A fitted model's guesses for known or invented materials (not first-principles results).

Task: estimate the ML-r2SCAN result for Sr$_2$(BrO$_3$)(OH)$_3$ (P-62m).
Answer: largest phonon band gap 2699 cm-1

Task: estimate the ML-r2SCAN result for the barium ruthenium tungsten oxide Ba$_4$Ru$_2$WO$_{10}$ (Pmn2$_1$).
Answer: largest phonon band gap 39 cm-1

Task: estimate the ML-r2SCAN result for the Y-Zr-Co compound Y$_9$Zr$_2$Co (P4/mmm).
Answer: largest phonon band gap 4 cm-1

Task: estimate the ML-r2SCAN result for Ti$_{10}$In$_4$B$_4$S$_3$O$_3$ (P-62m).
Answer: largest phonon band gap 96 cm-1

Task: estimate the ML-r2SCAN result for the rubidium scandium selenide RbSc$_3$Se$_5$ (C2/m).
Answer: largest phonon band gap 5 cm-1

Q: What does ML-r2SCAN+U give for CdPtSnO4 (Imma)?
A: The largest phonon band gap is 22 cm-1.

Q: What does ML-r2SCAN+rVV10 give for ZnGeSbAs (I2$_1$2$_1$2$_1$)?
A: The largest phonon band gap is 5 cm-1.

Task: estimate the ML-r2SCAN result for the tin palladium boride SnPd$_3$B$_2$ (P6$_4$22).
Answer: largest phonon band gap 125 cm-1